Estimated by a model fitted to DFT

## ferroelectric orthorhombic HfO2, Lu–La defect pair (Lu_Hf–La_Hf)
estimated HSE06 results
remark: shallow levels aren't counted
(2+/+) level relative to the valence band maximum: 0.42 eV

## CaF2 (#225), vacancy–B defect pair (Vac_Ca–B_Ca)
ML-estimated HSE06 results
remark: shallow levels aren't counted
(0/-) level relative to the valence band maximum: 1.79 eV

## wurtzite AlN (#186), vacancy–Mn defect pair (Vac_N–Mn_Al)
ML-HSE06 results
remark: shallow levels aren't counted
(3+/2+) level relative to the valence band maximum: 0.49 eV

## wurtzite GaN, W_i migration, q = 0
ML-estimated r²SCAN results
migration barrier: 1.58 eV